Machine-learning estimates, not calculations

compound  method  interface separation energy [J m⁻²]
hexagonal YGa2 (10-11) on tetragonal Hf3Te2 (001)  ML-estimated r²SCAN+rVV10  0.6